Estimates for ideal, clean interfaces

WC(10-11) on a NiB(010) substrate / ML-estimated r2SCAN+rVV10 / W_sep 3.73 J m-2
Hf3Al3C5(0001) on an Y4C5(010) substrate / ML-estimated r2SCAN+rVV10 / W_sep 2.71 J m-2